Machine-learning estimates, not calculations

ML-r2SCAN+rVV10 run on face-centered cubic Pd(110) grown on hexagonal Hf5Si3(10-10) finished: work of separation (WoS) = 5.41 J m-2
ML-r2SCAN+rVV10 run on tetragonal TiAl3(112) grown on C49 ZrSi2(010) finished: work of separation (WoS) = 3.59 J m-2
ML-r2SCAN+rVV10 run on tetragonal Ti5Si4(100) grown on hexagonal WC(10-10) finished: work of separation (WoS) = 4.27 J m-2
ML-r2SCAN+rVV10 run on orthorhombic Ti3B4(001) grown on tetragonal Ta2Ni(110) finished: work of separation (WoS) = 3.98 J m-2
ML-r2SCAN+rVV10 run on B2 NdHg(111) grown on full-Heusler Co2FeAl(111) finished: work of separation (WoS) = 3.11 J m-2
ML-r2SCAN+rVV10 run on Pm-3m ScPd3(110) on F-43m InP(110) (remark: this method failed a lab check: work of separation) finished: work of separation (WoS) = 2.51 J m-2
ML-r2SCAN+rVV10 run on orthorhombic Cu3Ge(001) grown on hexagonal WC(10-10) finished: work of separation (WoS) = 2.7 J m-2
ML-r2SCAN+rVV10 run on cubic TiRu(100) grown on face-centered cubic Pd(111) finished: work of separation (WoS) = 5.4 J m-2
ML-r2SCAN+rVV10 run on cubic Sr3SnO(100) grown on cubic LaH2(111) finished: work of separation (WoS) = 1.26 J m-2
ML-r2SCAN+rVV10 run on tetragonal Hf2Ge(112) grown on cubic TbHg(110) finished: work of separation (WoS) = 2.75 J m-2
ML-r2SCAN+rVV10 run on cubic LaPt2(110) grown on α-Co2Si(100) finished: work of separation (WoS) = 3.32 J m-2
ML-r2SCAN+rVV10 run on hexagonal LaCu2(10-10) grown on rhombohedral Ga2O3(0001) (remark: this method failed a lab check: work of separation) finished: work of separation (WoS) = 2.81 J m-2
ML-r2SCAN+rVV10 run on orthorhombic SiS2(010) grown on cubic LiCl(100) finished: work of separation (WoS) = 0.16 J m-2
ML-r2SCAN+rVV10 run on D8m W5Si3(101) grown on α-V3S(101) finished: work of separation (WoS) = 4.35 J m-2
ML-r2SCAN+rVV10 run on hexagonal CrSi2(10-10) grown on cubic BP(110) finished: work of separation (WoS) = 2.9 J m-2
ML-r2SCAN+rVV10 run on hexagonal Zr3Al3C5(0001) grown on orthorhombic PtSi(101) finished: work of separation (WoS) = 2.92 J m-2
ML-r2SCAN+rVV10 run on Pm-3m ThTe(100) on F-43m GaAs(100) (remark: this method failed a lab check: work of separation) finished: work of separation (WoS) = 2.98 J m-2
ML-r2SCAN+rVV10 run on trigonal Ti2O(01-11) grown on tetragonal KN3(112) (remark: this method failed a lab check: work of separation) finished: work of separation (WoS) = 0.78 J m-2
ML-r2SCAN+rVV10 run on Pm-3m TbZn(110) on Fd-3m YIr2(110) finished: work of separation (WoS) = 3.7 J m-2
ML-r2SCAN+rVV10 run on P42/mnm MoO2(100) on Pca21 HfO2(210) (remark: this method failed a lab check: work of separation) finished: work of separation (WoS) = 2.13 J m-2
ML-r2SCAN+rVV10 run on Co(0001) on top of Ga2O3(11−20) (corundum type) (remark: this method failed a lab check: a work of adhesion's change between two substrates) finished: interfacial cleavage energy = 1.63 J m-2
ML-r2SCAN+rVV10 run on V(110) on top of CrB-type YSi(111) (remark: this method has passed no lab check, and failed one on pairs that react) finished: interfacial cleavage energy = 3.02 J m-2
ML-r2SCAN+rVV10 run on Pm-3m LaPd3(111) on Pnma Ni2Ge(001) finished: work of separation (WoS) = 3 J m-2
ML-r2SCAN+rVV10 run on cubic HfRu(110) grown on monoclinic ZrSe3(101) (remark: this method failed a lab check: work of separation) finished: work of separation (WoS) = 2.5 J m-2